Q: What is the ML-estimated cell parameter c of Ni1 Rh1 Sb1 (P4/nmm)?
A: 7.46 ångströms.